Machine-learning estimates for possibly hypothetical materials (not simulated directly)

crystal; space group; functional; remark; highest Γ-point phonon frequency [cm^-1]
KZnOF3; Pbam; ML-r2SCAN+U; without LO-TO splitting; 1250
K2MgAu2; Immm; ML-r²SCAN; without LO-TO splitting; 224
ScTi2O5; Cc; ML-r2SCAN+U; without LO-TO splitting; 733
iron gallium oxide (FeGa2O4); P-1; ML-r2SCAN+U; without LO-TO splitting; 699